# Output of a DFT surrogate for real and hypothetical materials

Formula & Symmetry & System & Method & Remark & Result \\
\hline
In7As24BS48 & Cm & - & ML-HSE06+D3 & - & predicted bandgap energy 1.8 eV \\
monolayer GeS/Os (10-10) & - & - & ML-r2SCAN+rVV10 with HSE06 band edges & this method failed a lab check & barrier height ΦBn 0.8 eV \\
Ti4CoF2 & Cmcm & neutral F vacancy, F-rich & ML-DFT (r2SCAN) & - & energy of formation 4.8 eV \\
Tl3CaMgTa3O14 & P-1 & - & ML-DFT (r2SCAN) & - & r2SCAN-calculated ε_inf 5.5 \\
Zr (0001)/TiN (110) (rock salt structure) interface & - & - & ML-r2SCAN+rVV10 & this method failed a lab check & work of separation W_sep 4.1 J m-2 \\
Ir (001)/Si-ended La2SiO5 (010) (X1 oxyorthosilicate structure) interface & - & - & ML-r2SCAN+rVV10 with HSE06 band edges & - & barrier height ΦBn 2.9 eV \\
orthorhombic ZrGe2 (001) on a NdCN2 (01-12) [R-3m] substrate & - & - & ML-r2SCAN+rVV10 with HSE06 band edges & this method failed a lab check; 4f levels left out & barrier height ΦBn 1.4 eV \\
LiVO3 & R3c & neutral O vacancy, O-rich & ML-DFT (r2SCAN) & - & energy of formation 3.3 eV \\
K0.5Na0.5Ta0.5Nb0.5O3–BaZr0.75Ge0.25O3 heterointerface grown on NdScO3(001) & - & - & an ML model of a dielectric-dependent hybrid+SOC & this method failed a lab check & valence band offset of the first layer with respect to the second layer 0.3 eV \\
CaAuSb & P63mc & - & ML-DFT (r2SCAN) & - & incompressibility 60 GPa \\
a-SiO2/a-HfO2 (oxide layer: 50% Pr + 50% Ta) & - & - & ML-DFT (r2SCAN) & a learned potential made the glass; this method failed a lab check; the HfO2 is largely crystalline & threshold voltage shift -0.33 V \\
GdSi2 contact on 4H-SiC (000-1) & - & - & ML-DFT (r2SCAN) & - & interfacial energy σ 1.5 J m-2 \\